Machine-learning estimates, not calculations

Hf₅Si₃(0001) grown on LiGa(111) by ML-predicted r2SCAN+rVV10 -> work of separation 2.9 J/m2
Na(110) in contact with Ta-terminated Ta₂N(101̄1) by ML-predicted r2SCAN+rVV10 (remark: this method has passed no lab check, and failed one on pairs that react) -> work of separation 1.6 J/m2
Zr₂Si(211) grown on Au(110) by ML-predicted r2SCAN+rVV10 -> work of separation 3.3 J/m2
TbZn(100) grown on Cs₂ZrCl₆(100) by ML-predicted r2SCAN+rVV10 (remark: this method failed a lab check: work of separation) -> work of separation 0.7 J/m2
Ag₃Sn(001) grown on ScSi(001) by ML-predicted r2SCAN+rVV10 -> work of separation 1.7 J/m2
R-3c AlF3(10-14) on F-43m BAs(110) by ML-predicted r2SCAN+rVV10 -> work of separation 0.7 J/m2
Ti(0001) grown on FeNi₃(110) by ML-predicted r2SCAN+rVV10 -> work of separation 5.4 J/m2
MnGa(001) grown on ScNiSb(100) by ML-predicted r2SCAN+rVV10 (remark: this method failed a lab check: work of separation) -> work of separation 2.7 J/m2
BaNb₄O₆(001) grown on B₁₃C₂(011̄5) by ML-predicted r2SCAN+rVV10 -> work of separation 1.5 J/m2
ScGe₂(010) grown on CrSb(101̄0) by ML-predicted r2SCAN+rVV10 -> work of separation 1.6 J/m2
Ni₂Ge(100) grown on Fe₂O₃(011̄2) by ML-predicted r2SCAN+rVV10 (remark: this method failed a lab check: work of separation) -> work of separation 1.6 J/m2
BaAg₅(101̄0) grown on Ni₂Ge(100) by ML-predicted r2SCAN+rVV10 -> work of separation 1.9 J/m2
PrMg(110) grown on Pt₃Si(111̄) by ML-predicted r2SCAN+rVV10 -> work of separation 3.5 J/m2
Nb₃Sn(100) grown on LaPt₂(100) by ML-predicted r2SCAN+rVV10 -> work of separation 3.8 J/m2
Fm-3m Co2MnGa(100) on F-43m GaP(100) by ML-predicted r2SCAN+rVV10 (remark: this method failed a lab check: work of separation) -> work of separation 3.3 J/m2
R-3m PtCoO2(01-12) on Pm-3m SrTl(100) by ML-predicted r2SCAN+rVV10 -> work of separation 2.4 J/m2
Pt₂Ge₃(100) grown on Ca₂Si(100) by ML-predicted r2SCAN+rVV10 (remark: this method failed a lab check: work of separation) -> work of separation 2.3 J/m2
V₂AlC(0001) grown on ThSe(100) by ML-predicted r2SCAN+rVV10 -> work of separation 2.5 J/m2
YbHg(111) grown on rhombohedral InSe(0001) by ML-predicted r2SCAN+rVV10 (remark: this method failed a lab check: work of separation) -> work of separation 1 J/m2
Sr(001) on NbN(110) (rock salt structure) by ML-predicted r2SCAN+rVV10 (remark: this method has passed no lab check, and failed one on pairs that react) -> work of separation 2.3 J/m2
K₂SnCl₆(111) grown on BeS(111)A by ML-predicted r2SCAN+rVV10 -> work of separation 0.5 J/m2
Cd(0001) grown on Pt(111) by ML-predicted r2SCAN+rVV10 -> work of separation 2.7 J/m2
P42/mnm IrO2(101) on Im-3m Na(110) by ML-predicted r2SCAN+rVV10 -> work of separation 2.3 J/m2
YPt₃(110) grown on TaB(010) by ML-predicted r2SCAN+rVV10 -> work of separation 5.3 J/m2